A fitted model's guesses (not first-principles results):

Calculations on Li2Y2NpS6 in C2/m with ML-r2SCAN+rVV10 yield an electron effective mass m* of 4.7 mₑ. With ML-r2SCAN+rVV10, we obtain for C₁₁H₁₄BrNO₂ in P1̄ an electron effective mass m* of 6.6 mₑ. With ML-r2SCAN+U, we obtain for Lu₃TiO₆ in R3̄ an electron effective mass m* of 8.0 mₑ. Calculations on NaAcZnO₃ in C2/m with ML-r2SCAN yield an electron effective mass m* of 0.40 mₑ.